Neural-network predictions:

* CuNi2O3 (C2/m): ML-r2SCAN and HSE06 static dielectric constant 11.9
* Ge4La2Pt3V (P-4m2): ML-DFT (r2SCAN) shear modulus 51 GPa
* O8PtRb3Tl3 (R-3m): ML-DFT (r2SCAN) static dielectric constant 11.9
* amorphous Se-Ga-Si-Ge (27 at.% Ga, 24 at.% Si and 19 at.% Ge, balance Se): ML-r2SCAN with HSE06's shift (remark: a learned potential made the glass; this method failed a lab check) estimated Tauc gap 1.06 eV
* Ba2RhNpS6 (C2/m), S vacancy, in the growth that favours it most: ML-r2SCAN with HSE06 band edges (remark: further charges may be stable) defect formation energy E^f for a mid-gap Fermi level 0.89 eV
* LaScO3/Ba0.5Sr0.5Zr0.25Sn0.75O3 on PbZr0.5Ti0.5O3(001): an ML model of a dielectric-dependent hybrid + spin-orbit coupling (remark: this method failed a lab check) valence band step from Ba0.5Sr0.5Zr0.25Sn0.75O3 to LaScO3 0.66 eV
* MoO6Pb4 (R-3c): ML-hybrid DFT (HSE06) estimated energy band gap 1.49 eV
* K2P3 (Fmmm), (111) surface: ML-DFT (r2SCAN) ionization potential (IP) 2.90 eV
* NaO3Os (R-3): ML-r2SCAN+U and HSE06 high-frequency dielectric constant ε∞ 5.20
* O24P6Ta3V (P1): ML-r2SCAN+U (remark: without LO-TO splitting) maximum zone-center phonon frequency (no LO-TO splitting) 1305 cm⁻¹
* Ce2SnZn5 (Cmcm), (011) slab: ML-DFT (r2SCAN) surface energy σ 1.14 J m⁻²
* tetragonal PbTiO3(100) covered by tetragonal TeO2(101): ML-r2SCAN+rVV10 with HSE06 band edges valence band step from PbTiO3 to TeO2 -0.90 eV
* amorphous lanthanum silicon tantalum oxide (Si/(La+Si+Ta) = 0.4, Ta/(La+Si+Ta) = 0.1): ML-DFT (r2SCAN) (remark: a learned potential made the glass) energy of formation -3.38 eV atom⁻¹
* amorphous SiO2/HfO2 with an oxide layer of 50% Cs and 50% Na: ML-DFT (r2SCAN) (remark: a learned potential made the glass; this method failed a lab check; the HfO2 is largely crystalline) gate threshold voltage shift -2.055 V
* As2BaO8Ti (C2/m): ML-DFT (r2SCAN) (remark: without LO-TO splitting) maximum zone-center phonon frequency (no LO-TO splitting) 959 cm⁻¹
* La(001)/Sr-terminated SrHfO3(101) (orthorhombic perovskite type) stack: ML-r2SCAN+rVV10 (remark: this method failed a lab check) ideal work of separation 1.26 J m⁻²